Approximate values from a learned model (not calculations):

According to ML-r²SCAN, a neutral As vacancy in SrGa2As2O (space group Pmn21) (As-rich) has a defect formation energy of 3.3 eV.
According to ML-r2SCAN+U, a neutral Co vacancy in CuBe2CoO4 (space group P-3m1) (Co-rich) has a defect formation energy of 4.1 eV.
According to ML-r²SCAN, a neutral O-site vacancy (V_O) in Bi₂FeGaO₆ (space group No. 8) (O-rich conditions) has a defect formation energy of 3.6 eV.
At the ML-r²SCAN level, a neutral O-site vacancy (V_O) in K₂PdO₂ (space group No. 71) (O-rich conditions) shows a defect formation energy of 3.3 eV.
At the ML-r²SCAN level, a neutral O-site vacancy (V_O) in Ra₃Sr₂Sc₄IrO₁₄ (space group No. 2) (O-rich conditions) shows a defect formation energy of 2.8 eV.
At the ML-r²SCAN level, a neutral Mg vacancy in MgTe (space group Fm-3m) (Mg-rich) shows a defect formation energy of 3.2 eV.
According to ML-r²SCAN, a neutral Si-site vacancy (V_Si) in Y₂Co₃Si₅ (space group No. 72) (Si-rich conditions) has a defect formation energy of 2.1 eV.
At the ML-r2SCAN+rVV10 level, a neutral Se-site vacancy (V_Se) in Ba₂LaLi₅Se₆ (space group No. 12) (Se-rich conditions) shows a defect formation energy of 4.8 eV.
According to ML-r²SCAN, a neutral Cr-site vacancy (V_Cr) in Cr₃C₂N (space group No. 189) (Cr-rich conditions) has a defect formation energy of 3.8 eV.
According to ML-r²SCAN, a neutral Ni-site vacancy (V_Ni) in BeNi₃ (space group No. 221) (Ni-rich conditions) has a defect formation energy of 1.7 eV.
According to ML-r²SCAN, a neutral B-site vacancy (V_B) in Ga₃BH₁₁C₁₁N₇ (space group No. 2) (B-rich conditions) has a defect formation energy of 4.3 eV.
According to ML-r²SCAN, a neutral Ag-site vacancy (V_Ag) in AgRu₂B₂ (space group No. 139) (Ag-rich conditions) has a defect formation energy of 0.9 eV.
According to ML-r²SCAN, a neutral Ag-site vacancy (V_Ag) in Li₂AgNb (space group No. 216) (Ag-rich conditions) has a defect formation energy of 1.3 eV.
According to ML-r2SCAN+rVV10, a neutral Zn-site vacancy (V_Zn) in Zn₂Ga₃HgP₃S₃ (space group No. 156) (Zn-rich conditions) has a defect formation energy of 2.4 eV.
At the ML-r²SCAN level, a neutral O vacancy in Zr3NbO (space group Pm-3m) (O-rich) shows a defect formation energy of 6.2 eV.
According to ML-r2SCANh, a neutral Se-site vacancy (V_Se) in YZn₂AsSe₂ (space group No. 2) (Se-rich conditions) has a defect formation energy of 4.0 eV.